Estimates, from a fitted model

Columns: ML-estimated bulk modulus [gigapascals]; ML-estimated thermal conductivity [W/(m K)]; ML-estimated Debye θ [kelvin]
Ge0.18Sn0.82Te is 35.6 1.2 185
Cr6H6CO6 [P21/c] is 86 3.2 522
BrC [P2_1/c, No. 14] is 12.0 2.6 168
CHfN2Ni2 is 230 13 427
C3Sc2 is 161 10 733
CrLaP3 [Pbcm, No. 57] is 108 3.2 388
Ga0.33Bi1.67Te3 is 38.0 0.8 156
Cs5Te3 is 12.5 0.66 105
ErLa3S6 is 75 1.3 283
CaH5Rb3 is 14.8 2.1 236
CeCl0.6Br1.4 is 24.5 1.1 164
Cu85Ge15 is 133 63 340
Br5PdC4SeO3F3 is 9.0 1.1 140
K2Os is 11.7 30 119
scandium monochloride is 38.0 3.7 312
Ag7SbTe6 is 38.8 0.23 133